- Ga₂AsP(112) [P4̄m2] [zincblende (110)]/HfS₃(001) [P2₁/m] junction: ML-r²SCAN+rVV10 with HSE06 band edges ΔE_v (Ga₂AsP relative to HfS₃) 1.33 eV
- amorphous Zn45Ag25W21Al9 oxide: ML-r²SCAN with HSE06's shift (remark: a learned potential made the glass; this method failed a lab check) estimated Tauc gap 3.36 eV